Estimates, from a fitted model

For each compound: ML-estimated volume per atom [Å^3]; ML-estimated Young's modulus [GPa]; ML-estimated polycrystalline bulk modulus [GPa]; ML-estimated formation enthalpy [eV/atom]; ML-estimated highest phonon frequency [cm-1]
CsSbBrF3 25 19.3 14 -2.27 481
Ba3S2H12 (#164) 15.0 40.8 24 -0.66 2069
HgH3C4S2N3 (#61) 14.3 14.1 11 0.22 3269
Cd3Fe2Si3Te2O18 12.4 133 120 -1.94 970
Ag2B5IO9 11.4 113 90 -2.01 1351
Ba5ClFe3O12 16.2 87 90 -2.38 805
K2FeC4N4 17.9 32.8 26 -0.21 2049
Li5SbTe3I2 (Pnnm) 29 23.4 18 -0.93 364
Bi17V5Pb5O43 (#8) 15.7 69 55 -1.57 824
Cd2SO3F2 14.1 45.3 46 -1.78 999
Ca6Cr23 16.4 111 90 0.18 312
Mn3Ge2H12Se7N4 16.1 30.6 22 -0.43 2196
CsEu(GeO3)2 16.7 78 58 -2.42 891
NaC2O2N4H (#14) 11.5 25.9 19 -0.30 3045
Co7P6Yb4 13.7 215 150 -1.00 405
Mg3As2H26C6S6N8 11.7 22.6 13 -0.28 3044
NaSn2PH6SeO3 (#14) 15.0 28.9 19 -0.81 2476
BaMnGeS4 25 46.9 37 -1.28 428
Ti4Rh2N 13.6 243 230 -1.03 574
YbCeCl4 26 42.6 37 -2.56 248
Au(AsH6)2 11.6 14.9 10 0.18 2643
YTiAl 22 109 76 -0.36 289
CsMn1.6Zn0.4P2 (I4/mmm) 23 60 34 -0.63 368
CaCu 25 37.4 35 -0.10 196